Estimates, from a fitted model

Columns: ML-estimated static dielectric constant ε_s; ML-estimated total thermal conductivity [W/(m K)]; ML-estimated bulk modulus [GPa]; ML-estimated highest phonon frequency [cm^-1]
CdBa3Ti4O12: 200, 1.9, 130, 754
Nd2Si2.4Al0.6O3.5N3.5: 12, 3.2, 150, 1079
Sr3Ta2CaO9: 26, 2.3, 130, 848
NiZrTa2O8: 26, 2.7, 190, 881
Y2CoP2O9: 9, 3.2, 110, 1120
Ba2LuI2Cl5: 9, 0.65, 27, 251
Mg0.18TiPb0.82O3: 90, 1.9, 79, 806
Ba2CoSi2Se7: 10, 0.9, 36, 474
Zr0.25Ti0.25Hf0.25Co0.025Sn0.225O2: 28, 2.8, 190, 792
Ca0.96Sr0.04WS4: 11, 1.9, 41, 484
Ga0.92In0.08N: 10, 37, 190, 708
EuGe2N2O2: 10, 5.7, 100, 906
Sr0.41Ca0.59MnO3 (Pnma, #62): 37, 2.5, 170, 735
Li2.92Cu0.2PO4: 6.2, 3.3, 65, 1167
CaMg3In2Ga6O16: 11, 6.8, 160, 713
TmTiNbO6: 25, 2.2, 160, 868